Surrogate-model predictions

zinc-blende InP (space group F-43m), N on P's site next to Si on In's site
functional: surrogate DFT-HSE06
binding energy (positive if they attract) (N_P(0) + Si_In(+1) → N_P–Si_In(+1)): -0.09 eV